Rough figures, taken from calculations and perturbed at random

We ran approximate HSE06 on a single Sr atom replacing Hf next to the Sr_Hf substitutional defect in baddeleyite-type HfO2 (remark: the host may rearrange around Sr_Hf–Sr_Hf(+1); a lower state of Sr_Hf–Sr_Hf(+1) may be missing; the host may rearrange around Sr_Hf(+1); the host may rearrange around Sr_Hf(0)) and found that its association energy for Sr_Hf(0) + Sr_Hf(+1) → Sr_Hf–Sr_Hf(+1) is 1.55 eV.